Approximate values from a learned model for materials that may not exist (not simulated directly):

Na$_5$Mg$_6$Zn$_4$Al$_5$S$_{20}$ (space group Cm, #8) by ML-DD-r2SCANH with spin-orbit coupling → offset of the lowest direct gap above the band gap computed with DD-r²SCANH 0.00 eV
lithium scandate (space group C2/m, #12) by ML-DD-r2SCANH with spin-orbit coupling → offset of the lowest direct gap above the band gap computed with DD-r²SCANH 0.15 eV
weberite-type Nd$_3$NbO$_7$ (space group Cmcm, #63) by ML-DD-r2SCANH (remark: 4f levels left out) → offset of the lowest direct gap above the band gap computed with DD-r²SCANH 0.14 eV
La$_9$Ce$_3$N$_{13}$ (space group Amm2, #38) by ML-DD-r2SCANH → offset of the lowest direct gap above the band gap computed with DD-r²SCANH 0.05 eV